# Surrogate-model predictions (not simulated directly)

Calculations on interstitial O in Bi3AlO6 (R-3) (in the growth that favours it most) with ML-r2SCAN with HSE06 band edges (remark: further charges may be stable) yield a midgap formation energy of 0.54 eV.

With ML-r2SCAN+rVV10 with HSE06 band edges, we obtain for a BiOF(001) [P4/nmm]/AlGaN2(100) [Pmc2_1] [wurtzite (11-20)] heterostructure a band offset VBM(BiOF) − VBM(AlGaN2) of -1.75 eV.

With ML-DFT-r2SCAN, we obtain for S9Zn (I4/m) an estimated band-gap energy of 2.16 eV.

Calculations on the IrAg3Ga2Ba4 (101) surface (P2/m) with ML-DFT-r2SCAN yield a vacuum work function of 2.24 eV.